Estimates for ideal, clean interfaces

* Pm-3m TiRu(100) on R-3c Ti2O3(0001): ML-estimated r2SCAN+rVV10 interfacial work of separation 2.8 J/m^2
* cubic Si(111) with a cubic PdCu3(110) overlayer: ML-estimated r2SCAN+rVV10 (remark: this method failed a lab check: work of separation) interfacial work of separation 3.2 J/m^2
* Ni(001) on C(0001) (graphite structure): ML-estimated r2SCAN+rVV10 (remark: this method failed its lab check) interfacial work of separation 0.6 J/m^2
* L12 Ni3Si(111) with a hexagonal Sr(10-10) overlayer: ML-estimated r2SCAN+rVV10 interfacial work of separation 2.2 J/m^2